These calculated values have been blurred a little, so none is exact

orthorhombic hafnium oxide HfO2 (space group Pca2_1), vacancy-mediated nitrogen diffusion on the oxygen sublattice, polar orthorhombic, q=+1 by approximate HSE06 hybrid DFT => ΔEm ([0 0 1] direction) 1.41 eV
cubic Y2O3, hydrogen at an interstitial site paired with an yttrium vacancy defect (H_i–Vac_Y) by approximate HSE06 hybrid DFT (remark: the host may rearrange around v_Y–H_i(+2); the host may rearrange around v_Y–H_i(+1)) => charge-state transition level (+2/+1) referenced to the VBM 0.38 eV
zinc-blende SiGe (space group F-43m), vacancy of Si next to interstitial F, an ordered alloy by approximate HSE06 hybrid DFT (remark: v_Si–F_i(0) can rearrange into a lower defect; v_Si–F_i(-1) can rearrange into a lower defect) => charge-state transition level (0/-1) referenced to the VBM 0.93 eV
4H-SiC (space group P63mc), Al on Si's site next to O on C's site by approximate HSE06 hybrid DFT => charge-state transition level (+1/0) referenced to the VBM 2.68 eV